Estimated by a model fitted to DFT

With estimated HSE06, we obtain for a single N interstitial immediately neighbouring one Cu atom in an interstitial position in diamond-cubic Ge a fixed-charge binding energy for Cu_i(+1) + N_i(-1) → Cu_i–N_i(0) of 1.04 eV.
With ML-estimated HSE06, we obtain for a complex of an yttrium atom occupying a zinc site and a lithium interstitial in wurtzite ZnO an equilibrium binding energy at the valence band's top of -0.39 eV.
Calculations on Ti on Zr's site next to interstitial Be in HfZrO4 in Pc (an ordered alloy) with ML-estimated HSE06 yield a binding energy when E_F lies at the host's own trapped hole's level of 0.26 eV.
Calculations on substitutional C on the N site in the first coordination shell of a single Ta atom replacing Ga in wurtzite GaN in P63mc with ML-HSE06 yield a fixed-charge binding energy for C_N(-1) + Ta_Ga(+2) → C_N–Ta_Ga(+1) of 1.41 eV.
Calculations on substitutional Cu on the Cd site in the first coordination shell of an extra N atom between lattice sites in zinc-blende CdTe with ML-HSE06 yield an energy gain upon Cu_Cd(0) + N_i(+2) → Cu_Cd–N_i(+2) of 0.66 eV.
With ML-estimated HSE06, we obtain for the Mn_Y substitutional defect with a single P atom replacing O as its nearest neighbour in cubic Y2O3 a binding energy (positive if they attract) (between neutral defects) of 2.01 eV.
Calculations on the Cu_i-Cu_i complex in HfO2 in Pca21 with ML-estimated HSE06 yield a binding energy (attraction positive) for Cu_i(+2) + Cu_i(+2) → Cu_i–Cu_i(+4) of -0.49 eV.
With ML-HSE06, we obtain for interstitial Na next to interstitial O in In0.5Ga0.5As, with In and Ga in alternate (001) planes (the real alloy is mostly random) a defect-pair binding energy for Na_i(+1) + O_i(0) → Na_i–O_i(+1) of 0.26 eV.
With ML-HSE06, we obtain for the nearest-neighbour configuration of a single B atom replacing Al and an interstitial O atom in α-Al2O3 in R-3c a reaction energy gain for B_Al(0) + O_i(-2) → B_Al–O_i(-2) of 1.02 eV.
Calculations on the Be_Ga-Mo_Ga pair in β-Ga2O3 with surrogate HSE06 yield a defect-pair binding energy for Be_Ga(-1) + Mo_Ga(+1) → Be_Ga–Mo_Ga(0) of 0.55 eV.
Calculations on one Sr atom in place of a host Zr atom immediately neighbouring the Mn interstitial in monoclinic ZrO2 with ML-predicted HSE06 yield a binding energy in the neutral charge state of 4.83 eV.
With ML-estimated HSE06, we obtain for the Be_In-Nb_In pair in crystalline InGaZnO4, with Ga and Zn ordered in rows a binding energy of the +1 complex of 0.89 eV.